Al₂Te₃ (space group I-42d)
functional: ML-r²SCAN
frequency of the highest phonon mode: 371 cm⁻¹